Output of a DFT surrogate:

Calculations on Pd (111) on top of MoSi-terminated Mo5Si3 (110) (W5Si3 type) with ML-r²SCAN+rVV10 (remark: this method failed a lab check) yield a reversible work per unit area to separate the interface into two free surfaces of 4.6 J m-2.

With ML-DFT-r2SCAN, we obtain for amorphous Ni57Mo24Zr19 (remark: a learned potential made the glass; the modulus is about 15% above a fully relaxed glass's) a Young's modulus of elasticity of 127 GPa.

Calculations on orthorhombic Ge3Sc2Y (#58) with ML-r²SCAN, from the Fermi surface yield a mean intraband plasma frequency of 2.8 eV.

With ML-HSE06 with spin–orbit coupling, we obtain for the AlGaSb (Al content 56.25%)/GaAs heterojunction (substrate: GaP(001)) (remark: this method failed a lab check) a band offset CBM(second layer) − CBM(first layer) of 0.5 eV.

Calculations on Tl(0001) on MoN(10−10) (δ-MoN structure) with ML-r²SCAN+rVV10 (remark: this method failed a lab check) yield a reversible work per unit area to separate the interface into two free surfaces of 1.0 J m-2.

Calculations on a film of tetragonal NbTe4 (110) on rhombohedral BiAlO3 (11-20) with ML-r²SCAN+rVV10 with HSE06 band edges (remark: this method failed a lab check) yield a Schottky barrier height for electrons of 0.9 eV.

Calculations on a film of hexagonal Ti (10-10) on β-BaO2H2 (10-1) with ML-r²SCAN+rVV10 with HSE06 band edges (remark: this method failed a lab check) yield a Schottky barrier height for electrons of 1.5 eV.

Calculations on crystalline MoV on amorphous HfSiO4 with ML-DFT-r2SCAN (remark: a learned potential made the glass) yield a work of separation W_sep without relaxation of 2.1 J m-2.